Surrogate-model predictions (not first-principles results):

Calculations on CsNbTlCl6 (Fm-3m, No. 225) with ML-DFT-HSE06 yield a predicted bandgap energy of 1.68 eV.